Surrogate-model predictions

crystal; space group; case; functional; remark; result
4H-SiC; -; O interstitial beside substitutional Sb on the C sublattice; ML-HSE06; -; association energy for Sb_C(+2) + O_i(+1) → Sb_C–O_i(+3) 0.16 eV
wurtzite AlN; -; complex of an extra, interstitial beryllium atom and a N_i interstitial; ML-predicted HSE06; -; defect-pair binding energy for Be_i(+2) + N_i(-1) → Be_i–N_i(+1) 2.85 eV
Hf0.5Zr0.5O2 in hafnia's polar orthorhombic form, with Hf and Zr in alternate (001) planes; -; La on Hf's site next to P on Hf's site; surrogate HSE06; shallow levels aren't counted; thermodynamic +1/0 level above the valence band 0.77 eV
TaC; Fm-3m; Sn_Ta bound to a nearest-neighbour Ta vacancy, rock-salt; surrogate r2SCAN; -; migration barrier 4.94 eV
TiO2; P42/mnm; interstitial Sc diffusion, rutile, charge +3; ML-estimated HSE06; -; rate-limiting migration barrier 0.63 eV
wurtzite BeO; P63mc; Ca at a site normally held by Be and Na occupying one Be site side by side; ML-estimated HSE06; shallow levels aren't counted; thermodynamic 0/-1 level above the valence band 1.58 eV
zinc-blende InP; -; cadmium substituting for indium next to a nickel interstitial; estimated HSE06; -; pair binding energy at total charge +1 0.87 eV
sinoite (Si2N2O); -; C on N's site next to Sn on Si's site; ML-predicted HSE06; -; pair binding energy (C_N(-1) + Sn_Si(-2) → C_N–Sn_Si(-3)) -1.2 eV
monoclinic HfO2; -; La on the Hf sublattice paired with substitutional Ba on the Hf site at nearest-neighbour distance; ML-predicted HSE06; shallow levels aren't counted; -1/-3 ionization level above the VBM 1.86 eV
BN; F-43m; nearest-neighbor pair of a Sr atom occupying a B site and Be at a B site; estimated HSE06; shallow levels aren't counted; E(+1/0) − E_VBM 0.39 eV
zinc-blende GaAs; F-43m; complex of a scandium atom occupying a gallium site and tantalum on the gallium site; ML-estimated HSE06; shallow levels aren't counted; +1/0 level, VBM-referenced 0.93 eV
diamond; -; substitutional B on the C site in the first coordination shell of interstitial Ni; surrogate HSE06; -; complex binding energy with E_F at the conduction band's bottom -0.42 eV
θ-Al2O3; -; interstitial Fe beside the O vacancy; surrogate HSE06; shallow levels aren't counted; thermodynamic +1/0 level above the valence band 4.49 eV
InGaZnO4; P2/m; Sn on Ga's site next to Ti on Zn's site, an ordered alloy; surrogate HSE06; -; neutral binding energy -0.6 eV
ZnO; -; -2 state of the Ge_Zn-V_Zn pair, wurtzite; ML-r2SCAN; -; activation energy for migration 1.37 eV
bulk 2H-MoS2; -; nearest-neighbor pair of substitutional Sn on the Mo sublattice and Ge at a Mo site; ML-HSE06; -; charge-neutral pair binding energy 0.05 eV
GaN; -; interstitially diffusing Zr, q = +4, wurtzite; surrogate r2SCAN; -; activation energy for migration 1.76 eV
diamond cubic Si; -; P on Si's site next to interstitial Na; ML-HSE06; -; binding energy (Fermi level at the valence band's top) -0.54 eV
monoclinic ZrO2; -; complex of a Be interstitial and interstitial O; surrogate HSE06; shallow levels aren't counted; E(0/-2) − E_VBM 4.82 eV
Si3N4; -; vacancy-assisted C on N sites (with V_N) [-2], β-phase; ML-r2SCAN; -; migration barrier 4.52 eV
bixbyite Y2O3; -; complex of substitutional sodium on the yttrium sublattice and a Be_i interstitial; ML-HSE06; -; binding energy (positive if they attract) (Na_Y(0) + Be_i(+2) → Na_Y–Be_i(+2)) 0.59 eV
rhombohedral YOF; -; interstitial Ru atoms with charge +3; estimated r2SCAN; -; migration barrier 2.51 eV
ZrSiO4; I41/amd; N-on-O substitution with Hf on the Zr sublattice as its nearest neighbour; estimated HSE06; -; binding energy with pair and constituents neutral 0.03 eV
β-Ga2O3; -; nearest-neighbour pair of C on the Ga sublattice and a vacant Ga site; ML-predicted HSE06; -; stabilization energy of the pair in C_Ga(+1) + v_Ga(-2) → C_Ga–v_Ga(-1) 1.77 eV
bixbyite In2O3; Ia-3; Cu on In's site next to F on O's site; estimated HSE06; -; energy lowering upon pairing, Cu_In(-1) + F_O(+1) → Cu_In–F_O(0) 0.88 eV
zinc-blende CdTe; -; S(Te) diffusing via V(Te) carrying total charge +2; ML-HSE06; -; migration energy 1.17 eV
alpha-SnO; P4/nmm; Mg on Sn's site next to Y on Sn's site; estimated HSE06; -; binding energy (positive if they attract) (Fermi level at mid-gap) 0.27 eV
hafnon (HfSiO4); -; Sc on Hf's site next to a vacancy of Si; surrogate HSE06; -; binding energy (positive if they attract) (Fermi level at mid-gap) -1.26 eV
LaAlO3; R-3c; H migration by the interstitial mechanism, rhombohedral, charge +1; surrogate r2SCAN; -; kinetic barrier to long-range diffusion 0.51 eV
alpha-quartz SiO2; P3221; As at a site normally held by O and Hf substituting for Si side by side; estimated HSE06; -; neutral complex dissociation energy 0.4 eV
ceria (CeO2); Fm-3m; B_Ce-Zn_Ce pair; ML-estimated HSE06; shallow levels aren't counted; transition level above valence band (0/-1) 1.09 eV